Machine-learning estimates, not calculations

trigonal ZrSe2(0001) on a tetragonal ZnCN2(110) substrate by ML-predicted r2SCAN+rVV10 -> work of separation 0.28 J/m²
tetragonal CrO2(100) on a tetragonal SrMoO4(101) substrate by ML-predicted r2SCAN+rVV10 (remark: this method failed a lab check: work of separation) -> work of separation 0.76 J/m²
fcc Rh(111) on a bcc Ta(110) substrate by ML-predicted r2SCAN+rVV10 -> work of separation 6.02 J/m²
4H-CdBr2(0001) [4H polytype] on a cubic ZnSe(111)B substrate by ML-predicted r2SCAN+rVV10 -> work of separation 0.3 J/m²
tetragonal Pd4S(100) on a tetragonal KAgO(101) substrate by ML-predicted r2SCAN+rVV10 (remark: this method failed a lab check: work of separation) -> work of separation 1.17 J/m²
rhombohedral Ni3C(01-12) on a hexagonal PtSn(10-10) substrate by ML-predicted r2SCAN+rVV10 -> work of separation 2.98 J/m²
rhombohedral Sb2TeSe2(0001) on a rhombohedral BaGeF6(11-20) substrate by ML-predicted r2SCAN+rVV10 -> work of separation 0.2 J/m²
P4/mmm TaRu(110) on P-6m2 MoP(0001) by ML-predicted r2SCAN+rVV10 -> work of separation 5.5 J/m²
Si-terminated caesium chloride-structured RuSi(111)–La(111) interface by ML-predicted r2SCAN+rVV10 (remark: this method has passed no lab check, and failed one on pairs that react) -> work of separation 3.38 J/m²
bcc Mo(110) on a monoclinic MgV2O6(10-1) substrate by ML-predicted r2SCAN+rVV10 (remark: this method failed a lab check: work of separation) -> work of separation 2.51 J/m²
P63/mmc Ti3SiC2(0001) on Pm-3m ScPt(111) by ML-predicted r2SCAN+rVV10 -> work of separation 3.72 J/m²
WC-type MoP(10-11) on a fcc Th(110) substrate by ML-predicted r2SCAN+rVV10 -> work of separation 3.14 J/m²
cubic VH2(110) on a tetragonal CuGaS2(101) substrate by ML-predicted r2SCAN+rVV10 (remark: this method failed a lab check: work of separation) -> work of separation 1.31 J/m²
P6/mmm YGa2(0001) on R-3m KNdTe2(0001) by ML-predicted r2SCAN+rVV10 (remark: this method failed a lab check: work of separation) -> work of separation 0.49 J/m²
β-W(110) on a tetragonal NbAs(001) substrate by ML-predicted r2SCAN+rVV10 -> work of separation 4.96 J/m²
scheelite-structured PbWO4(001)–La(111) interface by ML-predicted r2SCAN+rVV10 (remark: this method failed a lab check: a work of adhesion's change between two substrates) -> work of separation 1.41 J/m²
cubic LaAlO3(110) on a monoclinic Sr2B2O5(100) substrate by ML-predicted r2SCAN+rVV10 -> work of separation 1.22 J/m²
bcc Ra(110) on an orthorhombic PtSi(101) substrate by ML-predicted r2SCAN+rVV10 -> work of separation 2.04 J/m²
fcc Al(100) on a rhombohedral ZnSnF6(11-20) substrate by ML-predicted r2SCAN+rVV10 (remark: this method failed a lab check: work of separation) -> work of separation 1.31 J/m²
Fm-3m Cu(111) on I4/mcm Pt3Ge(101) by ML-predicted r2SCAN+rVV10 -> work of separation 3.23 J/m²
CsCl-type PrHg(110) on a c-BN(110) substrate by ML-predicted r2SCAN+rVV10 (remark: this method failed a lab check: work of separation) -> work of separation 1.14 J/m²
Pnma Cr3C2(001) on P4/nmm ThOSe(001) by ML-predicted r2SCAN+rVV10 (remark: this method failed a lab check: work of separation) -> work of separation 1.71 J/m²
P63/mmc Hf(0001) on P63mc AlN(0001)A by ML-predicted r2SCAN+rVV10 (remark: this method failed a lab check: work of separation) -> work of separation 3.62 J/m²
rock-salt LiI(111) on a rhombohedral NiTiO3(0001) substrate by ML-predicted r2SCAN+rVV10 -> work of separation 1.14 J/m²